Estimates from a network trained on simulations for known or invented materials

At the ML-r2SCAN shifted to the HSE06 gap level, LiGa(SeO<sub>4</sub>)<sub>2</sub> (C2/m, no. 12) shows a Abbe number of 47.8.

According to ML-r2SCAN+U, Ba<sub>2</sub>CoRuO<sub>6</sub> (C2/m, no. 12) has a Poisson ratio of 0.307.

At the ML-r²SCAN level, Co<sub>3</sub>GaB<sub>2</sub> (C2/m, no. 12) shows a lead of parallel spins over the best other order of -8 meV per magnetic atom.

At the ML-r²SCAN level, Sc<sub>2</sub>IrO<sub>4</sub> (P-3, no. 147) shows an elastic constant (C44) of 64.6 GPa.

At the ML-r²SCAN level, TbTh<sub>2</sub>Si<sub>2</sub> (P4/mbm, no. 127) shows a daylight through a 10 nm film of 21.1 %.

At the ML-r2SCAN+rVV10 level, amorphous Zr64Sr22Ba14 oxynitride with 29% N (remark: a learned potential made the glass) shows a mean coordination of the cations of 5.90.

At the ML-r2SCAN+rVV10 level, Mg<sub>2</sub>ZrS<sub>3</sub> (P-3m1, no. 164) shows a net magnetic moment of 0.000 μB/atom.

At the ML-r2SCAN+rVV10 level, ordered SrTe<sub>0.75</sub>Se<sub>0.25</sub> (Cmmm, no. 65) shows a mean phonon frequency of 101 cm-1.